Estimates, from a fitted model

Each compound, then its ML-estimated bulk modulus [GPa]
V0.05Fe2.875Ca0.081Mg0.069Al1.9Ru3O12: 200
As4OsH6: 29
SnPd2Nd: 100
Nb2S2(Se2S5)(SeS3)2: 15
cubic PC (Fm-3m, no. 225): 160
YOBr: 43
rhombohedral Ge5Te3.6S0.4Se (R3m, no. 160): 38
CaHF3: 49
Gd6SiO11: 150
CdBi2Te4 (cadmium bismuth telluride): 36
cubic Ta-Ga compound Ta3Ga (Pm-3n, no. 223): 210
GeSO4: 21
rhombohedral Y2(CN2)3 (R-3c, no. 167): 75
Ni57Ti27Sb16 (nickel titanium antimonide): 160
As2CuBaO7: 54
Na2CuCl4 (sodium copper chloride): 22
Sc2.94Hf0.3F1.06 (scandium hafnium fluoride): 80
PbTeO4: 78
Ba2ZnSeO6: 120
K-Ce-Sn compound KCeSn: 26
MnV2P2Pb4O16: 62
Zr6.22Mn0.6862Ca0.0438Te2.05 (zirconium manganese calcium telluride): 110
NaH3Se2S6: 13
Na3CrO4: 46
monoclinic ICl5O6 (P21/c, no. 14): 10
PtFeO2: 220
K-Au compound KAu3: 57
Y-Cd compound Y3Cd: 48
Ni(RuSb3)4: 110
Mn5O6: 160
MgCrS4 (magnesium chromium sulfide): 54
Ca3Al2P4 (calcium aluminum phosphide): 61